Estimates, from a fitted model

# ML-estimated band gap [eV]
rhombohedral Al4CdAs4S (R3m, #160) 2.22
CoBr2O6 3.73
ScZn2SbO6 3.89
InCs6Sb3 0.85
CsGe0.8Si0.2B3O7 5.87
MnO2Na2 2.74
La2AsNiO6 2.69
CuBiP2S6 1.48
orthorhombic HgCl1.8Br0.2 (Pnma, #62) 3.94
GaAs2I9 2.12
Li2CsSb 1.40
CeLu2.34Ho0.66S6 1.42
Ba3Er2P4Se2.4S13.6 (Pbcn) 2.92
Bi3SrCs3S7 1.36
Hg5Br1.95Cl0.05O4 2.14
Li2BaSiS4 4.22
Co3PSe4I 1.32
Li3NbS4 (I-43m) 2.79
Rb2I6Se 1.27
Zn2GeIn2O6 3.19
calcium peroxide (CaO2) 5.22
cubic In5CsSe8 (Fd-3m, #227) 1.60
Sr0.13Pb0.87Se 0.54
CsTi0.15W1.85O6 3.20